Estimated by a model fitted to DFT

orthorhombic ScGe(001) deposited on trigonal Sb2Te(0001); ML-predicted r2SCAN+rVV10; work of separation per unit area: 0.83 J/m²
I4/mcm Fe2B(211) on Fd-3m C(100); ML-predicted r2SCAN+rVV10 (remark: this method failed a lab check: work of separation); work of separation per unit area: 4.76 J/m²
hexagonal WC(11-20) deposited on hexagonal Si3N4(10-10); ML-predicted r2SCAN+rVV10 (remark: this method failed a lab check: work of separation); work of separation per unit area: 3.23 J/m²
cubic Pd(111) deposited on cubic GaSb(111)B; ML-predicted r2SCAN+rVV10 (remark: this method failed a lab check: work of separation); work of separation per unit area: 2.98 J/m²
tetragonal Gd2BiO2(101) deposited on hexagonal AlN(11-20); ML-predicted r2SCAN+rVV10 (remark: this method failed a lab check: work of separation); work of separation per unit area: 1.68 J/m²
hexagonal WB2(0001) deposited on orthorhombic Ru5Si3(010); ML-predicted r2SCAN+rVV10; work of separation per unit area: 5.43 J/m²
cubic PdSb2(111) deposited on trigonal MgO2H2(0001); ML-predicted r2SCAN+rVV10 (remark: this method failed a lab check: work of separation); work of separation per unit area: 0.38 J/m²
hexagonal Co(0001) deposited on cubic PbS(111); ML-predicted r2SCAN+rVV10 (remark: this method failed a lab check: work of separation); work of separation per unit area: 0.7 J/m²
cubic MgO(100) deposited on cubic SnF3(110); ML-predicted r2SCAN+rVV10; work of separation per unit area: 0.68 J/m²
tetragonal Ta2Ni(110) deposited on tetragonal LiOH(001); ML-predicted r2SCAN+rVV10 (remark: this method failed a lab check: work of separation); work of separation per unit area: 1.16 J/m²
orthorhombic CoB(210) deposited on cubic LuS(100); ML-predicted r2SCAN+rVV10; work of separation per unit area: 2.89 J/m²
orthorhombic ZrSi(010) deposited on tetragonal TiAl3(112); ML-predicted r2SCAN+rVV10; work of separation per unit area: 3.23 J/m²
orthorhombic SnS(100) deposited on cubic ZnSe(110); ML-predicted r2SCAN+rVV10; work of separation per unit area: 0.29 J/m²
tetragonal Ta3B2(100) deposited on tetragonal ZrSiO4(100); ML-predicted r2SCAN+rVV10 (remark: this method failed a lab check: work of separation); work of separation per unit area: 2.11 J/m²
monoclinic HfTe3(001) deposited on cubic GaAs(100); ML-predicted r2SCAN+rVV10 (remark: this method failed a lab check: work of separation); work of separation per unit area: 0.46 J/m²
Cmcm SrSn(010) on Fd-3m LiGa(111); ML-predicted r2SCAN+rVV10; work of separation per unit area: 0.82 J/m²
Cu(111) deposited on Nb-ended Nb2AlC(0001); ML-predicted r2SCAN+rVV10 (remark: this method has passed no lab check, and failed one on pairs that react); interface separation energy: 4.28 J/m²
tetragonal ZnF2(110) deposited on tetragonal Ca4As2O(001); ML-predicted r2SCAN+rVV10; work of separation per unit area: 1.01 J/m²
cubic Cu(111) deposited on cubic Cr3Si(100); ML-predicted r2SCAN+rVV10; work of separation per unit area: 3.7 J/m²
cubic Al(100) deposited on cubic TmAu(110); ML-predicted r2SCAN+rVV10; work of separation per unit area: 2.25 J/m²
Fm-3m PtIn2(110) on F-43m ZnTe(110); ML-predicted r2SCAN+rVV10 (remark: this method failed a lab check: work of separation); work of separation per unit area: 0.9 J/m²
Fe(110) on YTaO4(−111) (M′-fergusonite structure); ML-predicted r2SCAN+rVV10 (remark: this method failed a lab check: a work of adhesion's change between two substrates); interface separation energy: 1.41 J/m²
cubic Pt(111) deposited on cubic HgF2(111); ML-predicted r2SCAN+rVV10 (remark: this method failed a lab check: work of separation); work of separation per unit area: 1.37 J/m²
orthorhombic La2TiO5(100) deposited on cubic CdTe(110); ML-predicted r2SCAN+rVV10; work of separation per unit area: 0.61 J/m²